{"formula": "monoclinic RbAsP₃H₃O₁₂", "sg": "C2/c, No. 15", "xc": "ML-r2SCAN shifted to the HSE06 gap", "absorption coefficient at 589 nm from direct transitions [per μm]": 0.0}
{"formula": "Ca8TaNb7O24(O2)4", "sg": "P1", "xc": "ML-r2SCAN shifted to the HSE06 gap", "absorption coefficient at 589 nm from direct transitions [per μm]": 0.0}
{"formula": "monoclinic LaZn₃N₃", "sg": "Cc, No. 9", "xc": "ML-r2SCAN shifted to the HSE06 gap", "absorption coefficient at 589 nm from direct transitions [per μm]": 2.2}
{"formula": "tetragonal RbEuCl₃", "sg": "I4/mcm, No. 140", "xc": "ML-r2SCAN+rVV10 shifted to the HSE06 gap", "absorption coefficient at 589 nm from direct transitions [per μm]": 0.0}
{"formula": "monoclinic CrZr(PO₄)₂", "sg": "P2₁/m, No. 11", "xc": "ML-r2SCAN+U shifted to the HSE06 gap", "absorption coefficient at 589 nm from direct transitions [per μm]": 0.0}
{"formula": "Zn3SnO2F6", "sg": "P2/m", "xc": "ML-r2SCAN+rVV10 shifted to the HSE06 gap", "absorption coefficient at 589 nm from direct transitions [per μm]": 0.0}
{"formula": "orthorhombic ruthenium diselenide", "sg": "Pnnm, No. 58", "xc": "ML-r2SCAN shifted to the HSE06 gap", "absorption coefficient at 589 nm from direct transitions [per μm]": 7.6}
{"formula": "trigonal CaCrTaO₆", "sg": "P3̄1c, No. 163", "xc": "ML-r2SCAN+U shifted to the HSE06 gap", "absorption coefficient at 589 nm from direct transitions [per μm]": 4.4}
{"formula": "Li4H12F2Ga2N2O8P2", "sg": "P-1", "xc": "ML-r2SCAN+rVV10 shifted to the HSE06 gap", "absorption coefficient at 589 nm from direct transitions [per μm]": 0.0}
{"formula": "monoclinic LaNd₃Y₄Zr₄O₂₀", "sg": "C2, No. 5", "xc": "ML-r2SCAN shifted to the HSE06 gap", "absorption coefficient at 589 nm from direct transitions [per μm]": 0.0}
{"formula": "ScPaS4", "sg": "C2/m", "xc": "ML-r2SCAN+rVV10 shifted to the HSE06 gap", "absorption coefficient at 589 nm from direct transitions [per μm]": 0.0}
{"formula": "Ba3As2S8", "sg": "R-3m", "xc": "ML-r2SCAN+rVV10 shifted to the HSE06 gap", "absorption coefficient at 589 nm from direct transitions [per μm]": 0.0}
{"formula": "cubic Na₆SrBr₆F₂", "sg": "Fm3̄m, No. 225", "xc": "ML-r2SCAN+rVV10 shifted to the HSE06 gap", "absorption coefficient at 589 nm from direct transitions [per μm]": 0.0}
{"formula": "orthorhombic MnCrFeF₉", "sg": "Pnnm, No. 58", "xc": "ML-r2SCAN+U+rVV10 shifted to the HSE06 gap", "absorption coefficient at 589 nm from direct transitions [per μm]": 0.0}
{"formula": "orthorhombic Ca₈Sc₂Se₂O₁₇", "sg": "Fdd2, No. 43", "xc": "ML-r2SCAN shifted to the HSE06 gap", "absorption coefficient at 589 nm from direct transitions [per μm]": 0.0}
{"formula": "rhombohedral YGa₃(AlO₃)₄", "sg": "R32, No. 155", "xc": "ML-r2SCAN shifted to the HSE06 gap", "absorption coefficient at 589 nm from direct transitions [per μm]": 0.0}